Surrogate-model predictions

[ML-r2SCAN+rVV10] Ba2In2O5(100)/SrF2(110) interface: interfacial work of separation = 1.2 J/m²
[ML-r2SCAN+rVV10] Ta(110)/CaH2(001) interface (remark: this method failed a lab check: work of separation): interfacial work of separation = 1.6 J/m²
[ML-r2SCAN+rVV10] TiGe2(001)/Cu3Al(100) interface: interfacial work of separation = 2.7 J/m²
[ML-r2SCAN+rVV10] Pnma SrSnO3(010) on Fm-3m CrN(100): interfacial work of separation = 3.2 J/m²
[ML-r2SCAN+rVV10] NbTe2(10-1)/NaScO2(10-14) interface (remark: this method failed a lab check: work of separation): interfacial work of separation = 0.3 J/m²
[ML-r2SCAN+rVV10] F-43m BP(100) on F-43m ScNiBi(110): interfacial work of separation = 2.3 J/m²
[ML-r2SCAN+rVV10] Pm-3m BaZrO3(100) on Fm-3m CaS(100): interfacial work of separation = 1.5 J/m²
[ML-r2SCAN+rVV10] Im-3m Cs(110) on P63mc ZnO(11-20) (remark: this method failed a lab check: work of separation): interfacial work of separation = 0.8 J/m²
[ML-r2SCAN+rVV10] ZrSi(010)/SrH2(001) interface (remark: this method failed a lab check: work of separation): interfacial work of separation = 0.9 J/m²
[ML-r2SCAN+rVV10] RuO2(101)/CoS2(100) interface: interfacial work of separation = 0.7 J/m²
[ML-r2SCAN+rVV10] CoGa3(001)/Sc3InN(110) interface: interfacial work of separation = 2.8 J/m²
[ML-r2SCAN+rVV10] Im-3m Na(110) on F-43m CdS(110) (remark: this method failed a lab check: work of separation): interfacial work of separation = 0.9 J/m²